Surrogate-model predictions

Formula  Case  Method  Energy released by the reaction Sc_Hf(-1) + Si_Hf(0) → Sc_Hf–Si_Hf(-1) [eV]
polar orthorhombic HfO2  first-neighbour pair formed by substitutional Si on the Hf site and Sc at a site normally held by Hf  ML-HSE06  0.19